Machine-learning estimates for real and hypothetical materials.

We ran ML-r²SCAN on Fe$_{5}$Si$_{3}$ on Ge(111) and found that its interfacial energy is 1.64 J m-2.

When V$_{3}$Pd on O-terminated diamond(001) is calculated with ML-r²SCAN, the interfacial energy is -3.92 J m-2.

When Sr on Ga$_{2}$AsSb(110) is calculated with ML-r²SCAN, the interfacial energy is -2.41 J m-2.

When Ni on AlGaAs2(110) is calculated with ML-r²SCAN, the interfacial energy is 0.79 J m-2.

We ran ML-r²SCAN on VPd3 on 3C-SiC(001) and found that its interfacial energy is 1.05 J m-2.

When ScNiGa$_{2}$ on AlGaSb$_{2}$(001) is calculated with ML-r²SCAN, the interfacial energy is 0.67 J m-2.

When NbGa3 on Ge(001) is calculated with ML-r²SCAN, the interfacial energy is 1.09 J m-2.

We ran ML-r²SCAN on ErGa$_{3}$ on Cd$_{2}$SeTe(001) and found that its interfacial energy is -0.37 J m-2.